Machine-learning estimates, not calculations

ML-predicted HSE06 run on B4 ZnO, pair made of a substitutional hafnium impurity at the zinc site and a substitutional indium impurity at the zinc site finished: E_bind (isolated defects minus complex) for E_F at the CBM = -0.87 eV
surrogate HSE06 run on HfSiO4 [I41/amd], pair made of a substitutional carbon impurity at the silicon site and a substitutional zinc impurity at the hafnium site finished: E_bind (isolated defects minus complex) for (C_{Si}–Zn_{Hf})′′ from C_{Si}× + Zn_{Hf}′′ = 0.36 eV
ML-predicted HSE06 run on diamond-cubic Ge, pair made of an indium substitutional and an interstitial sodium atom finished: E_bind (isolated defects minus complex) for neutral pair from neutral constituents = 1.17 eV
surrogate HSE06 run on c-BAs, pair made of a substitutional silicon impurity at the boron site and a substitutional tantalum impurity at the boron site finished: E_bind (isolated defects minus complex) for (Si_{B}–Ta_{B})• from Si_{B}• + Ta_{B}× = 0.15 eV
ML-estimated HSE06 run on zinc-blende GaAs [F-43m], Ti on Ga's site next to interstitial Cr finished: E_bind (isolated defects minus complex) for (Ti_{Ga}–Cr_{i})× from Ti_{Ga}× + Cr_{i}× = 0.43 eV
estimated HSE06 run on diamond (C), pair made of a boron substitutional and a lattice vacancy finished: E_bind (isolated defects minus complex) for E_F at the VBM = 3.79 eV
ML-HSE06 run on InGaZnO4 [P2/m], pair made of an interstitial iron atom and an oxygen self-interstitial, alloy with ordered site occupancy finished: E_bind (isolated defects minus complex) for (Fe_{i}–O_{i})′ from Fe_{i}• + O_{i}′′ = 1.43 eV
surrogate HSE06 run on rutile TiO2 [P42/mnm], Ga on Ti's site next to interstitial Ni finished: E_bind (isolated defects minus complex) for (Ga_{Ti}–Ni_{i})• from Ga_{Ti}′ + Ni_{i}•• = 0.34 eV
surrogate HSE06 run on HfZrO4 [Pc], pair made of a substitutional phosphorus impurity at the zirconium site and an interstitial manganese atom, alloy with ordered site occupancy finished: E_bind (isolated defects minus complex) for (P_{Zr}–Mn_{i})••• from P_{Zr}• + Mn_{i}•• = 1.02 eV
ML-HSE06 run on zinc-blende CdTe, pair made of a substitutional selenium impurity at the tellurium site and a missing cadmium atom finished: E_bind (isolated defects minus complex) for (Se_{Te}–v_{Cd})′′ from Se_{Te}× + v_{Cd}′′ = 0.12 eV
ML-predicted HSE06 run on A-type La2O3, pair made of a substitutional carbon impurity at the oxygen site and a substitutional nitrogen impurity at the oxygen site finished: E_bind (isolated defects minus complex) for (C_{O}–N_{O})′′′ from C_{O}′′ + N_{O}′ = -0.25 eV
estimated HSE06 run on diamond cubic Si [Fd-3m], pair made of an interstitial hydrogen atom and an interstitial lithium atom finished: E_bind (isolated defects minus complex) for neutral pair from neutral constituents = 1.59 eV
surrogate HSE06 run on zinc-blende GaSb [F-43m], pair made of a substitutional beryllium impurity at the gallium site and a substitutional lutetium impurity at the gallium site finished: E_bind (isolated defects minus complex) for neutral pair from neutral constituents = 0.1 eV
ML-estimated HSE06 run on rutile SnO2 [P42/mnm], C on O's site next to Ta on Sn's site finished: E_bind (isolated defects minus complex) for E_F at the CBM = 0.44 eV
estimated HSE06 run on 4H-SiC, pair made of a substitutional indium impurity at the carbon site and a missing silicon atom finished: E_bind (isolated defects minus complex) for neutral pair from neutral constituents = 4.87 eV
ML-HSE06 run on o-HfO2 [Pca21], pair made of a substitutional beryllium impurity at the hafnium site and an interstitial fluorine atom finished: E_bind (isolated defects minus complex) for (Be_{Hf}–F_{i})′′′ from Be_{Hf}′′ + F_{i}′ = 0.23 eV
ML-predicted HSE06 run on monoclinic ZrO2 [P21/c], Ba on Zr's site next to Ca on Zr's site finished: E_bind (isolated defects minus complex) for neutral pair from neutral constituents = 1.46 eV
estimated HSE06 run on wurtzite AlN, pair made of a substitutional carbon impurity at the aluminum site and an interstitial sodium atom finished: E_bind (isolated defects minus complex) for neutral pair from neutral constituents = 3.4 eV
ML-predicted HSE06 run on cubic Sc2O3 [Ia-3], P on Sc's site next to interstitial Li finished: E_bind (isolated defects minus complex) for (P_{Sc}–Li_{i})′ from P_{Sc}′′ + Li_{i}• = 1.46 eV
ML-HSE06 run on wurtzite GaN [P63mc], Al on Ga's site next to Zr on Ga's site finished: E_bind (isolated defects minus complex) for E_F at the CBM = 0.01 eV
ML-HSE06 run on h-BN, pair made of a substitutional yttrium impurity at the boron site and a missing nitrogen atom finished: E_bind (isolated defects minus complex) for neutral pair from neutral constituents = 3.96 eV
surrogate HSE06 run on sphalerite (ZnS), pair made of a substitutional carbon impurity at the sulfur site and a substitutional nitrogen impurity at the sulfur site finished: E_bind (isolated defects minus complex) for (C_{S}–N_{S})•• from C_{S}•• + N_{S}× = 1.78 eV
ML-predicted HSE06 run on sphalerite ZnSe, pair made of a substitutional calcium impurity at the zinc site and a substitutional gallium impurity at the zinc site finished: E_bind (isolated defects minus complex) for E_F at the CBM = 0.12 eV
surrogate HSE06 run on B1 MgO, pair made of a substitutional fluorine impurity at the oxygen site and a missing magnesium atom finished: E_bind (isolated defects minus complex) for neutral pair from neutral constituents = 6.81 eV
estimated HSE06 run on sinoite (Si2N2O), pair made of a substitutional carbon impurity at the nitrogen site and an interstitial cobalt atom finished: E_bind (isolated defects minus complex) for (C_{N}–Co_{i})′′ from C_{N}′ + Co_{i}′ = -0.28 eV
ML-estimated HSE06 run on beta-Si3N4 [P63/m], pair made of a substitutional arsenic impurity at the nitrogen site and a substitutional oxygen impurity at the nitrogen site finished: E_bind (isolated defects minus complex) for (As_{N}–O_{N})′ from As_{N}× + O_{N}′ = 0.71 eV
estimated HSE06 run on α-Al2O3, pair made of a substitutional tin impurity at the aluminum site and an interstitial fluorine atom finished: E_bind (isolated defects minus complex) for (Sn_{Al}–F_{i})′′ from Sn_{Al}′ + F_{i}′ = 0.16 eV
surrogate HSE06 run on wurtzite BeO [P63mc], pair made of a substitutional zirconium impurity at the beryllium site and an interstitial lithium atom finished: E_bind (isolated defects minus complex) for (Zr_{Be}–Li_{i})• from Zr_{Be}× + Li_{i}• = 0.74 eV
ML-predicted HSE06 run on bixbyite In2O3, pair made of a substitutional aluminum impurity at the indium site and an interstitial hydrogen atom finished: E_bind (isolated defects minus complex) for E_F at the CBM = 0.23 eV
estimated HSE06 run on ZB InP, pair made of a substitutional rhenium impurity at the indium site and an interstitial oxygen atom finished: E_bind (isolated defects minus complex) for neutral pair from neutral constituents = 0.34 eV
ML-estimated HSE06 run on beta-Ga2O3, pair made of a substitutional silver impurity at the gallium site and a substitutional manganese impurity at the gallium site finished: E_bind (isolated defects minus complex) for (Ag_{Ga}–Mn_{Ga})′′ from Ag_{Ga}′′ + Mn_{Ga}× = 0.22 eV
ML-predicted HSE06 run on 2H-MoS2 [P63/mmc], pair made of a substitutional antimony impurity at the molybdenum site and an interstitial hydrogen atom finished: E_bind (isolated defects minus complex) for (Sb_{Mo}–H_{i})× from Sb_{Mo}′ + H_{i}• = 0.71 eV